Machine-learning estimates, not calculations

{"formula": "Hf0.5Zr0.5O2 in hafnia's polar orthorhombic form, with Hf and Zr in alternate (001) planes", "case": "I_O substitutional defect and substitutional Li on the Zr site on neighbouring sites", "xc": "surrogate HSE06", "binding energy of the complex formed via I_O(+3) + Li_Zr(0) → I_O–Li_Zr(+3) [eV]": 3.8}
{"formula": "monoclinic HfO2", "sg": "P21/c", "case": "W on Hf's site next to W on Hf's site", "xc": "surrogate HSE06", "binding energy of the +2 complex [eV]": 0.09}
{"formula": "beta-Si3N4", "case": "Zn_Si substitution next to interstitial O", "xc": "ML-estimated HSE06", "defect-pair binding energy for Zn_Si(-2) + O_i(0) → Zn_Si–O_i(-2) [eV]": 0.36}
{"formula": "zinc-blende BAs", "case": "nearest-neighbor pair of Sc substituting for B and Mn at a B site", "xc": "ML-HSE06", "energy lowering upon pairing, Mn_B(0) + Sc_B(0) → Mn_B–Sc_B(0) [eV]": 0.08}
{"formula": "In0.5Ga0.5As, with In and Ga in alternate (001) planes (the real alloy is mostly random)", "case": "one Be atom in place of a host Ga atom and an interstitial Ni atom on neighbouring sites", "xc": "surrogate HSE06", "energy lowering upon pairing, Be_Ga(-1) + Ni_i(+2) → Be_Ga–Ni_i(+1) [eV]": 0.81}
{"formula": "β-Ga2O3", "sg": "C2/m", "case": "nearest-neighbor pair of a Cu_i interstitial and sulfur in place of one oxygen atom", "xc": "ML-HSE06", "binding energy of the pair in charge state +6 [eV]": -1.74}
{"formula": "diamond-cubic Ge", "sg": "Fd-3m", "case": "substitutional In on the Ge sublattice beside Be substituting for Ge", "xc": "estimated HSE06", "binding energy (Fermi level at the conduction band's bottom) [eV]": -0.71}
{"formula": "monoclinic ZrO2", "sg": "P21/c", "case": "Ca on Zr's site next to Si on O's site", "xc": "ML-predicted HSE06", "binding energy in the neutral charge state [eV]": 4.86}
{"formula": "ZnO (zinc oxide)", "case": "Zn-site Li neighboring a vanadium interstitial defect", "xc": "ML-HSE06", "E_bind for Li_Zn⁻ + vanadiumᵢ²⁺ -> (Li_Zn-vanadiumᵢ)⁺ (positive means attraction) [eV]": 1.61}
{"formula": "4H-SiC", "case": "P atom occupying a C site paired with Zn substituting for C", "xc": "estimated HSE06", "energy lowering upon pairing, P_C(+1) + Zn_C(+1) → P_C–Zn_C(+2) [eV]": -0.15}
{"formula": "wurtzite GaN", "case": "Ge at a site normally held by Ga in the first coordination shell of Co at an interstitial site", "xc": "ML-predicted HSE06", "binding energy associated with Ge_Ga(+1) + Co_i(+1) + 2 e⁻ → Ge_Ga–Co_i(0) [eV]": -0.36}
{"formula": "hexagonal La2O3", "sg": "P-3m1", "case": "I on O's site next to interstitial Be", "xc": "ML-predicted HSE06", "stabilization energy of the pair in I_O(+1) + Be_i(+2) → I_O–Be_i(+3) [eV]": 0.03}
{"formula": "sphalerite-type CdTe", "case": "complex formed by vanadium at an interstitial site and a Cd-on-Te antisite", "xc": "surrogate HSE06", "association energy ((Cd_Te–vanadium_i)^{+} from Cd_Te^{0} + vanadium_i^{+}, positive if bound) [eV]": 0.85}
{"formula": "diamond cubic Si", "sg": "Fd-3m", "case": "As_Si-Cu_i pair", "xc": "ML-predicted HSE06", "association energy for As_Si(+1) + Cu_i(0) → As_Si–Cu_i(+1) [eV]": 0.04}
{"formula": "C", "sg": "Fd-3m", "case": "complex of phosphorus substituting for carbon and a H_i interstitial", "xc": "ML-estimated HSE06", "binding energy (positive if they attract) (between neutral defects) [eV]": 2.38}
{"formula": "MgO", "sg": "Fm-3m", "case": "Ni on Mg's site next to interstitial Cl", "xc": "ML-estimated HSE06", "binding energy for Ni_Mg(0) + Cl_i(+1) → Ni_Mg–Cl_i(+1) [eV]": 0.61}